ML-DFT-r2SCAN gives an amorphous SiO2/HfO2 gate stack with 50% Ba–50% W oxide dipole layer (remark: a learned potential made the glass; this method failed a lab check; the HfO2 is largely crystalline) a threshold shift of -0.815 V.
ML-r2SCAN+rVV10 gives Y6RhAs2 (P-62m, #189) a plasma frequency of 1.92 eV.
ML-r2SCAN with HSE06's shift gives amorphous germanium-tellurium-selenium (8 at.% Ge, 25 at.% Te and 67 at.% Se) (remark: a learned potential made the glass; this method failed a lab check) an estimated Tauc gap of 1.04 eV.
ML-r2SCAN+rVV10 predicts that the K2SO4 (100)/HoMg (110) interface (remark: this method failed a lab check) has a work of separation of 0.76 J/m².
an ML model of a dielectric-dependent hybrid + spin-orbit coupling predicts that the junction between β-(Al0.75Ga0.25)2O3 and β-Al0.75In0.25GaO3 grown on β-AlIn0.5Ga0.5O3(−201) (remark: this method failed a lab check) has an electron barrier from the first layer into the second of -0.62 eV.
ML-r2SCAN+rVV10 with HSE06 band edges gives BaMg2As2 (0001) deposited on Mg2V2O7 (001) a valence offset (film less substrate) of 3.69 eV.
ML-r2SCAN with HSE06 band edges gives a ScIn3/AlGaAs2 (110) stack (remark: this method failed a lab check) an electron barrier of 0.80 eV.
ML-r2SCAN with hybrid band edges gives the GaN/Al0.8Hf0.2O0.97N0.42 interface (remark: a learned potential made the glass; this method failed a lab check) an electron barrier of 1.82 eV.
ML-DFT-r2SCAN predicts that Er2CuCo (P4/mmm) has an energy of formation of -0.23 eV per atom.
ML-r2SCAN+rVV10 predicts that amorphous Si24.7La7.3B6.6O43.6N17.8 (remark: a learned potential made the glass) has a Young's modulus of 89 GPa.
ML-r2SCAN+D4 gives CaPd3S4 (Pm-3n, #223) an energy of formation of -0.92 eV per atom.
ML-DFT-r2SCAN predicts that MgAlO(BO3) (C2/m, #12) has a mean electron mass of 0.50 electron masses.
ML-DFT-r2SCAN predicts that a (100)-oriented surface of SrLi2GeTe4 (I222, #23) has a surface energy of 0.23 J/m².
ML-r2SCAN+rVV10 gives amorphous Ga-Sn-B-O (cation ratio Ga:Sn:B = 39:38:23) (remark: a learned potential made the glass) a Young's modulus of 112 GPa.
ML-DFT-r2SCAN predicts that Ca9La6Al9Ni5Ge10O6 (P4mm, #99) has a plasma frequency of 2.33 eV.
ML-DFT-HSE06 gives the (010) surface of Ba2SrCr2F12 (P2/c) (from the bulk band edges) an ionization potential of 8.12 eV.